# Output of a DFT surrogate for real and hypothetical materials

With ML-r²SCAN, we obtain for MgTiRhCu in F-43m an elastic tensor component C12 of 121 GPa.

Calculations on Zr2IrPt3Si4 in P-4m2 with ML-r²SCAN yield an elastic tensor component C12 of 154 GPa.

Calculations on Tl2CrF5 in P-1 with ML-r2SCAN+U yield an elastic tensor component C12 of 21 GPa.

Calculations on Sc3Al2Ag in P4/mmm with ML-r²SCAN yield an elastic tensor component C12 of 70 GPa.

Calculations on CaYSZn in P4mm with ML-r²SCAN yield an elastic tensor component C12 of 38 GPa.

With ML-r²SCAN, we obtain for U3Zn3Sb4 in I-43d an elastic tensor component C12 of 38 GPa.

Calculations on Ba5Al5Pt3Rh2 in P213 with ML-r²SCAN yield an elastic tensor component C12 of 41 GPa.

Calculations on ZnDyAlS4 in P1 with ML-r²SCAN yield an elastic tensor component C12 of 39 GPa.